Machine-learning estimates, not calculations

{"compound": "wurtzite gallium(III) nitride", "system": "S(i) migration, charge state +2", "method": "ML-estimated r²SCAN", "migration barrier [eV]": 1.31}
{"compound": "tetragonal zirconium dioxide", "system": "Ti(i) migration, charge state +4", "method": "ML-predicted r²SCAN", "migration barrier [eV]": 2.45}
{"compound": "baddeleyite-type hafnia", "system": "nitrogen–vacancy defect pair (N(O)–V(Hf))", "method": "surrogate HSE06", "binding energy of the complex for neutral defects (positive = bound) [eV]": 4.17}
{"compound": "zircon (ZrSiO4)", "system": "vacancy–vacancy defect pair (V(Si)–V(Zr))", "method": "ML-estimated HSE06", "remark": "shallow levels aren't counted", "trap level E_t − E_v (+1/0) [eV]": 0.93}
{"compound": "4H-silicon carbide", "system": "selenium–nitrogen defect pair (Se(C)–N(i))", "method": "surrogate HSE06", "binding energy of the complex for (Se(C)–N(i))^{+1} from Se(C)^{+2} + N(i)^{-1} (positive = bound) [eV]": 1.13}
{"compound": "β-gallium(III) oxide", "system": "magnesium–gallium defect pair (Mg(Ga)–Ga(i))", "method": "surrogate HSE06", "binding energy of the complex for Fermi level at the conduction band minimum (positive = bound) [eV]": 0.77}
{"compound": "alpha-aluminum oxide", "space_group": "R-3c, No. 167", "system": "boron–zinc defect pair (B(Al)–Zn(Al))", "method": "ML-HSE06", "remark": "shallow levels aren't counted", "trap level E_t − E_v (0/−1) [eV]": 1.46}
{"compound": "ordered Hf0.5Zr0.5O2", "space_group": "Pc, No. 7", "system": "iron–fluorine defect pair (Fe(Hf)–F(i)), ordered alloy", "method": "ML-predicted HSE06", "binding energy of the complex for neutral defects (positive = bound) [eV]": 0.47}
{"compound": "h-BN", "space_group": "P63/mmc", "system": "Fe on B's site next to N on B's site", "method": "ML-HSE06", "remark": "shallow levels aren't counted", "trap depth E_c − E_t (0/−1) [eV]": 2.16}
{"compound": "bixbyite indium(III) oxide", "space_group": "Ia-3, No. 206", "system": "sulfur–tin defect pair (S(O)–Sn(In))", "method": "surrogate HSE06", "binding energy of the complex for neutral defects (positive = bound) [eV]": -0.02}
{"compound": "diamond-cubic germanium", "system": "vacancy-assisted diffusion of substitutional fluorine on germanium sites, charge state -1", "method": "estimated r²SCAN", "migration barrier [eV]": 1.85}
{"compound": "w-aluminum nitride", "system": "antimony–scandium defect pair (Sb(Al)–Sc(Al))", "method": "ML-estimated HSE06", "binding energy of the complex for (Sb(Al)–Sc(Al))^{-1} from Sb(Al)^{-1} + Sc(Al)^{0} (positive = bound) [eV]": 0.44}
{"compound": "zircon-type hafnium orthosilicate", "system": "Ti(i) migration, charge state 0", "method": "surrogate HSE06", "migration barrier [eV]": 0.8}
{"compound": "hexagonal lanthana", "system": "boron–cobalt defect pair (B(La)–Co(i))", "method": "ML-estimated HSE06", "binding energy of the complex for (B(La)–Co(i))^{+4} from B(La)^{+1} + Co(i)^{+3} (positive = bound) [eV]": 0.74}
{"compound": "α-quartz GeO2", "space_group": "P3121", "system": "Cd on Ge's site next to Y on Ge's site", "method": "ML-predicted HSE06", "remark": "shallow levels aren't counted", "trap depth E_c − E_t (−2/−3) [eV]": 1.57}
{"compound": "diamond cubic silicon", "system": "phosphorus–hydrogen defect pair (P(Si)–H(i))", "method": "ML-predicted HSE06", "remark": "shallow levels aren't counted", "trap level E_t − E_v (+2/0) [eV]": 0.08}
{"compound": "ZB indium(III) phosphide", "system": "arsenic–boron defect pair (As(In)–B(In))", "method": "surrogate HSE06", "remark": "shallow levels aren't counted", "trap level E_t − E_v (+2/+1) [eV]": 0.58}
{"compound": "CuAu-type In0.5Ga0.5As", "system": "lanthanum–niobium defect pair (La(Ga)–Nb(Ga)), ordered alloy", "method": "ML-estimated HSE06", "binding energy of the complex for (La(Ga)–Nb(Ga))^{0} from La(Ga)^{0} + Nb(Ga)^{0} (positive = bound) [eV]": 0.09}
{"compound": "α-quartz silicon dioxide", "system": "magnesium–antimony defect pair (Mg(Si)–Sb(Si))", "method": "estimated HSE06", "remark": "shallow levels aren't counted", "trap level E_t − E_v (0/−1) [eV]": 2.29}
{"compound": "zinc-blende ZnS", "system": "vacancy-assisted diffusion of substitutional nitrogen on sulfur sites, charge state +1", "method": "ML-predicted r²SCAN", "migration barrier [eV]": 2.05}
{"compound": "MoS2", "space_group": "P63/mmc", "system": "Pt migration by the interstitial mechanism, bulk 2H, charge +1", "method": "ML-estimated HSE06", "migration barrier [eV]": 0.8}
{"compound": "bulk 2H-tungsten diselenide", "system": "P(i) migration, charge state +3", "method": "ML-HSE06", "migration barrier [eV]": 1.47}
{"compound": "rutile SnO2", "space_group": "P42/mnm", "system": "Cd on Sn's site next to interstitial Cr", "method": "surrogate HSE06", "binding energy of the complex for (Cd(Sn)–Cr(i))^{+1} from Cd(Sn)^{-2} + Cr(i)^{+3} (positive = bound) [eV]": 3.42}
{"compound": "rhombohedral LaAlO3", "space_group": "R-3c", "system": "Ga on Al's site next to Sn on La's site", "method": "ML-estimated HSE06", "binding energy of the complex for (Ga(Al)–Sn(La))^{+2} from Ga(Al)^{+1} + Sn(La)^{+1} (positive = bound) [eV]": 0.08}